{"formula": "hexagonal MoS2(0001)/Ag3PS4(010) stack", "xc": "ML-r²SCAN+rVV10 with HSE06 band edges", "VBO (MoS2 relative to Ag3PS4) [eV]": 0.32}
{"formula": "AgScSe2(10-10)/InN(10-10) stack", "xc": "ML-r²SCAN+rVV10 with HSE06 band edges", "VBO (AgScSe2 relative to InN) [eV]": 0.99}
{"formula": "KF(100)/CuGaS2(110) stack, fit 2", "xc": "ML-r²SCAN+rVV10 with HSE06 band edges", "VBO (KF relative to CuGaS2) [eV]": -3.43}
{"formula": "Fm-3m RbF(100) on I-42m Cu2HgGeS4(001)", "xc": "ML-r²SCAN+rVV10 with HSE06 band edges", "VBO (RbF relative to Cu2HgGeS4) [eV]": -3.46}
{"formula": "Rb2P3(111)/Sr3SiO(100) stack", "xc": "ML-r²SCAN+rVV10 with HSE06 band edges", "VBO (Rb2P3 relative to Sr3SiO) [eV]": -1.05}
{"formula": "CeO2(111)/Sb2Se3(100) stack", "xc": "ML-r²SCAN+rVV10 with HSE06 band edges", "VBO (CeO2 relative to Sb2Se3) [eV]": -2.01}
{"formula": "Ba4Ta2O9(0001)/As2Te3(001) stack, fit 2", "xc": "ML-r²SCAN+rVV10 with HSE06 band edges", "VBO (Ba4Ta2O9 relative to As2Te3) [eV]": -1.47}
{"formula": "Xe(110)/ZnCl2(010) stack", "xc": "ML-r²SCAN+rVV10 with HSE06 band edges", "VBO (Xe relative to ZnCl2) [eV]": 1.00}
{"formula": "CsAu(110)/cubic PbTiO3(110) stack", "xc": "ML-r²SCAN+rVV10 with HSE06 band edges", "VBO (CsAu relative to PbTiO3) [eV]": 1.56}
{"formula": "HfGeO4(001)/TiPtSn(110) stack", "xc": "ML-r²SCAN+rVV10 with HSE06 band edges", "VBO (HfGeO4 relative to TiPtSn) [eV]": -4.02}
{"formula": "CdO(100)/CuInSe2(101) stack", "xc": "ML-r²SCAN+rVV10 with HSE06 band edges", "VBO (CdO relative to CuInSe2) [eV]": -0.94}
{"formula": "Cr2O3(01-12)/RbN3(100) stack", "xc": "ML-r²SCAN+rVV10 with HSE06 band edges", "VBO (Cr2O3 relative to RbN3) [eV]": 0.71}
{"formula": "KBrO3(11-20)/B6O(0001) stack", "xc": "ML-r²SCAN+rVV10 with HSE06 band edges", "VBO (KBrO3 relative to B6O) [eV]": -0.67}
{"formula": "CaTiO3(010)/MgTi2O5(001) stack", "xc": "ML-r²SCAN+rVV10 with HSE06 band edges", "VBO (CaTiO3 relative to MgTi2O5) [eV]": 0.30}
{"formula": "Fm-3m SrS(100) on Fm-3m YN(100), fit 2", "xc": "ML-r²SCAN+rVV10 with HSE06 band edges", "VBO (SrS relative to YN) [eV]": -1.47}
{"formula": "InGaP2(100) [zincblende (110)]/AlGaN2(100) [wurtzite (11-20)] stack", "xc": "ML-r²SCAN+rVV10 with HSE06 band edges", "VBO (InGaP2 relative to AlGaN2) [eV]": 1.62}
{"formula": "InN(10-10)/TiS3(001) stack", "xc": "ML-r²SCAN+rVV10 with HSE06 band edges", "VBO (InN relative to TiS3) [eV]": -0.15}
{"formula": "ZnGeAs2(110)/MoSe2(0001) stack", "xc": "ML-r²SCAN+rVV10 with HSE06 band edges", "VBO (ZnGeAs2 relative to MoSe2) [eV]": 0.21}
{"formula": "Bi2Al4O9(010)/PbTi3O7(001) stack, fit 2", "xc": "ML-r²SCAN+rVV10 with HSE06 band edges", "VBO (Bi2Al4O9 relative to PbTi3O7) [eV]": -0.60}
{"formula": "KPrS2(10-11)/Ba3As2O8(01-12) stack", "xc": "ML-r²SCAN+rVV10 with HSE06 band edges", "remark": "4f levels left out", "VBO (KPrS2 relative to Ba3As2O8) [eV]": 2.25}
{"formula": "InGaO3(0001)/BaNiO3(10-10) stack", "xc": "ML-r²SCAN+rVV10 with HSE06 band edges", "VBO (InGaO3 relative to BaNiO3) [eV]": -1.31}
{"formula": "Tl2BeF4(001)/cubic ZrO2(110) stack", "xc": "ML-r²SCAN+rVV10 with HSE06 band edges", "VBO (Tl2BeF4 relative to ZrO2) [eV]": -0.50}
{"formula": "NaN3(01-12)/AgAlO2(10-10) stack", "xc": "ML-r²SCAN+rVV10 with HSE06 band edges", "VBO (NaN3 relative to AgAlO2) [eV]": -0.34}
{"formula": "SnO2(100)/monoclinic Ga2O3(100) stack", "xc": "ML-r²SCAN+rVV10 with HSE06 band edges", "VBO (SnO2 relative to Ga2O3) [eV]": -0.18}
{"formula": "Pb2OClF(001)/CsCl(110) stack", "xc": "ML-r²SCAN+rVV10 with HSE06 band edges", "VBO (Pb2OClF relative to CsCl) [eV]": 0.36}
{"formula": "C2/m As2Te3(001) on I4/mmm OsAl2(001)", "xc": "ML-r²SCAN+rVV10 with HSE06 band edges", "VBO (As2Te3 relative to OsAl2) [eV]": 0.30}
{"formula": "CdTe(111)B/UO2F2(0001) stack", "xc": "ML-r²SCAN+rVV10 with HSE06 band edges", "VBO (CdTe relative to UO2F2) [eV]": 3.35}
{"formula": "Sc2O3(110)/monoclinic BiVO4(010) stack", "xc": "ML-r²SCAN+rVV10 with HSE06 band edges", "VBO (Sc2O3 relative to BiVO4) [eV]": -0.29}
{"formula": "Na2Te(111)/CaCN2(01-12) stack", "xc": "ML-r²SCAN+rVV10 with HSE06 band edges", "VBO (Na2Te relative to CaCN2) [eV]": 0.91}
{"formula": "GeAsSe(001)/Xe(111) stack", "xc": "ML-r²SCAN+rVV10 with HSE06 band edges", "VBO (GeAsSe relative to Xe) [eV]": 2.06}
{"formula": "P212121 BaSiO3(001) on Fd-3m Si(100)", "xc": "ML-r²SCAN+rVV10 with HSE06 band edges", "VBO (BaSiO3 relative to Si) [eV]": -4.13}
{"formula": "Pnma SnSe(100) on F-43m YNiBi(110)", "xc": "ML-r²SCAN+rVV10 with HSE06 band edges", "VBO (SnSe relative to YNiBi) [eV]": -0.89}